non-crystalline Si–P–B–O (19.9 at.% Si, 8.5 at.% P, 4.2 at.% B and 67.4 at.% O) was studied in ML-r²SCAN+rVV10 (remark: a learned potential made the glass), where its ΔE_form equals -2.71 eV/atom. Within ML-r²SCAN+rVV10, non-crystalline Si–P–Al–O (19.6 at.% Si, 8.5 at.% P, 4.6 at.% Al and 67.3 at.% O) (remark: a learned potential made the glass) is found to have a ΔE_form of -2.81 eV/atom. Within ML-r²SCAN+rVV10, non-crystalline SiCN:H (28 at.% Si, 32 at.% C, 25 at.% N and 15 at.% H, ρ = 2.571 g/cm³) (remark: a learned potential made the glass) is found to have a ΔE_form of -0.28 eV/atom. Within ML-r²SCAN+rVV10, non-crystalline BC:H (11 at.% B, 63 at.% C and 26 at.% H, ρ = 2.213 g/cm³) (remark: a learned potential made the glass) is found to have a ΔE_form of 0.31 eV/atom. Within ML-r²SCAN, a-CoWB (atomic ratio Co:W:B = 70:4:26) (remark: a learned potential made the glass) is found to have a ΔE_form of 0.02 eV/atom. Within ML-r²SCAN+rVV10, non-crystalline Si–Sc–O (24.9 at.% Si, 10.2 at.% Sc and 65 at.% O) (remark: a learned potential made the glass) is found to have a ΔE_form of -3.16 eV/atom. Within ML-r²SCAN, a-ZrKNiCo (atomic ratio Zr:K:Ni:Co = 67:19:9:5) (remark: a learned potential made the glass) is found to have a ΔE_form of 0.13 eV/atom. amorphous Ga44Zn39Hf17 oxide was studied in ML-r²SCAN+rVV10 (remark: a learned potential made the glass), where its ΔE_form equals -2.22 eV/atom. non-crystalline Ga–B–In–O (18.4 at.% Ga, 14.8 at.% B, 6.8 at.% In and 60 at.% O) was studied in ML-r²SCAN+rVV10 (remark: a learned potential made the glass), where its ΔE_form equals -2.16 eV/atom. non-crystalline Si–Zr–B–O–N (25.9 at.% Si, 9.3 at.% Zr, 3.5 at.% B, 32.5 at.% O and 28.8 at.% N) was studied in ML-r²SCAN+rVV10 (remark: a learned potential made the glass), where its ΔE_form equals -2.11 eV/atom. Within ML-r²SCAN+rVV10, non-crystalline Si–Y–O–N (33.4 at.% Si, 7.3 at.% Y, 22.5 at.% O and 36.8 at.% N) (remark: a learned potential made the glass) is found to have a ΔE_form of -1.90 eV/atom. Within ML-r²SCAN+rVV10, non-crystalline In–Al–W–Zn–O (18.4 at.% In, 10.7 at.% Al, 5.9 at.% W, 1.8 at.% Zn and 63.2 at.% O) (remark: a learned potential made the glass) is found to have a ΔE_form of -2.27 eV/atom. Within ML-r²SCAN+rVV10, non-crystalline B–Zn–Y–O (32.2 at.% B, 6.6 at.% Zn, 2.5 at.% Y and 58.7 at.% O) (remark: a learned potential made the glass) is found to have a ΔE_form of -2.50 eV/atom. non-crystalline C:H (86 at.% C and 14 at.% H, ρ = 2.310 g/cm³) was studied in ML-r²SCAN+rVV10 (remark: a learned potential made the glass), where its ΔE_form equals 0.46 eV/atom. Within ML-r²SCAN+rVV10, amorphous Si80B20 oxynitride with 45% N (remark: a learned potential made the glass) is found to have a ΔE_form of -1.94 eV/atom. non-crystalline Si–Y–Zr–O–N (19.3 at.% Si, 15.9 at.% Y, 2.6 at.% Zr, 51 at.% O and 11.2 at.% N) was studied in ML-r²SCAN+rVV10 (remark: a learned potential made the glass), where its ΔE_form equals -3.04 eV/atom. non-crystalline B–Ca–P–O (28.5 at.% B, 8 at.% Ca, 3.6 at.% P and 59.8 at.% O) was studied in ML-r²SCAN+rVV10 (remark: a learned potential made the glass), where its ΔE_form equals -2.72 eV/atom. non-crystalline Si–Zr–O (17.3 at.% Si, 16 at.% Zr and 66.7 at.% O) was studied in ML-r²SCAN+rVV10 (remark: a learned potential made the glass), where its ΔE_form equals -3.26 eV/atom. Within ML-r²SCAN, a-CoHfFeB (atomic ratio Co:Hf:Fe:B = 36:15:14:35) (remark: a learned potential made the glass) is found to have a ΔE_form of -0.20 eV/atom. amorphous Sb12Te73Se15 was studied in ML-r²SCAN+rVV10 (remark: a learned potential made the glass), where its ΔE_form equals 0.06 eV/atom. Within ML-r²SCAN+rVV10, amorphous Ag24Ge8Te68 (remark: a learned potential made the glass) is found to have a ΔE_form of 0.05 eV/atom. amorphous Mo77Si10C13 was studied in ML-r²SCAN (remark: a learned potential made the glass), where its ΔE_form equals 0.14 eV/atom. non-crystalline B–Y–O (26.4 at.% B, 13.6 at.% Y and 60 at.% O) was studied in ML-r²SCAN+rVV10 (remark: a learned potential made the glass), where its ΔE_form equals -3.05 eV/atom. Within ML-r²SCAN+rVV10, non-crystalline GeTeSeS (atomic ratio Ge:Te:Se:S = 6:7:25:62) (remark: a learned potential made the glass) is found to have a ΔE_form of 0.06 eV/atom.